| Formula | Method | Remark | Work of interfacial separation [J m⁻²] |
|---|---|---|---|
| tetragonal GeO₂(110)/RbLuS₂(0001) interface, coincidence cell 2 | ML-r²SCAN+rVV10 | this method failed a lab check | 0.50 |
| R-3m RbLuS2(0001) on P4/nmm ClOAu(001) | ML-r²SCAN+rVV10 | this method failed a lab check | 0.52 |